# A fitted model's guesses (not simulated directly)

hexagonal hafnium gallium germanide Hf₅Ga₃Ge (P6₃/mcm) was studied in ML-r2SCAN, where its bulk modulus equals 130 GPa.

Within ML-r2SCAN, Rh2SiBi (C2/m) is found to have a bulk modulus of 131 GPa.

Within ML-r²SCAN+rVV10, cubic Na-Lu-Tl-Hg compound NaLuTlHg (F4̄3m) is found to have a bulk modulus of 50.7 GPa.

Within ML-r2SCAN, hexagonal SrBi₂O(BO₃)₂ (P6₃/m) is found to have a bulk modulus of 76 GPa.

LaScO3 (P63/mmc) was studied in ML-r2SCAN, where its bulk modulus equals 152 GPa.

Within ML-r2SCAN, CuRu2(P2O7)2 (P-1) is found to have a bulk modulus of 76 GPa.

monoclinic TaNi₃Se₄O₃ (C2/m) was studied in ML-r²SCAN+rVV10, where its bulk modulus equals 64 GPa.

Within ML-r²SCAN+U+rVV10, triclinic Ti₄(NO₂)(NO₃)₇ (P1) is found to have a bulk modulus of 28.5 GPa.

orthorhombic Be₄SiTeO₉ (Pnma) was studied in ML-r²SCAN+rVV10, where its bulk modulus equals 170 GPa.

tetragonal Hf₉Zn₃Bi₂PdC₆ (P4̄) was studied in ML-r2SCAN, where its bulk modulus equals 139 GPa.

Within ML-r2SCAN, monoclinic strontium iridium barium boride Sr₂Ir₂Ba₂B (C2/m) is found to have a bulk modulus of 24.2 GPa.

Within ML-r²SCAN+rVV10, orthorhombic PaTa₄TiTe₁₆Mo₂ (Imm2) is found to have a bulk modulus of 35.3 GPa.

monoclinic magnesium plutonium tin nitride Mg₂PuSnN₄ (P2/m) was studied in ML-r2SCAN, where its bulk modulus equals 164 GPa.

tetragonal TlGaTeO₆ (I4₁/a) was studied in ML-r²SCAN+rVV10, where its bulk modulus equals 166 GPa.

Within ML-r2SCAN, cubic Rb₂Sr₂(CO₃)₃ (I2₁3) is found to have a bulk modulus of 44.4 GPa.

rhombohedral SrCaPuIrO₆ (R3) was studied in ML-r2SCAN, where its bulk modulus equals 152 GPa.